Estimates for ideal, clean interfaces

With ML-r2SCAN+rVV10, we obtain for Cmcm SrSn(001) on Pnma Ir2Si(001) an interfacial work of separation of 2.1 J/m^2.

Calculations on a film of Sc (0001) on TaN-terminated ε-TaN-structured TaN (112̄1) with ML-r2SCAN+rVV10 (remark: this method has passed no lab check, and failed one on pairs that react) yield an interfacial work of separation of 3.8 J/m^2.

With ML-r2SCAN+rVV10, we obtain for SrNb₄O₆ (001)/Cu₃Al (021) an interfacial work of separation of 1.6 J/m^2.

Calculations on Fm-3m TbAs(100) on Pnma SrHfO3(101) with ML-r2SCAN+rVV10 (remark: this method failed a lab check: work of separation) yield an interfacial work of separation of 1.7 J/m^2.

Calculations on AuSn₄ (110)/Al (111) with ML-r2SCAN+rVV10 yield an interfacial work of separation of 1.3 J/m^2.

Calculations on Ca₄As₂O (001)/SnSe₂ (0001) with ML-r2SCAN+rVV10 yield an interfacial work of separation of 0.7 J/m^2.

With ML-r2SCAN+rVV10, we obtain for Ni(001) on Li2O(110) (antifluorite structure) (remark: this method failed a lab check: a work of adhesion's change between two substrates) an interfacial work of separation of 1.4 J/m^2.

Calculations on Im-3m Fe(110) on I4/mmm NbGa3(101) with ML-r2SCAN+rVV10 yield an interfacial work of separation of 3.8 J/m^2.

Calculations on RuO₂ (110)/α-W (100) with ML-r2SCAN+rVV10 yield an interfacial work of separation of 5.3 J/m^2.

Calculations on V (110)/Ti (101̄1) with ML-r2SCAN+rVV10 yield an interfacial work of separation of 4.6 J/m^2.

Calculations on P63/mcm Zr5Al3C(10-10) on Fd-3m Ge(110) with ML-r2SCAN+rVV10 (remark: this method failed a lab check: work of separation) yield an interfacial work of separation of 2.6 J/m^2.

Calculations on Hf₅Te₄ (110)/Bi₃Se₄ (0001) with ML-r2SCAN+rVV10 yield an interfacial work of separation of 0.8 J/m^2.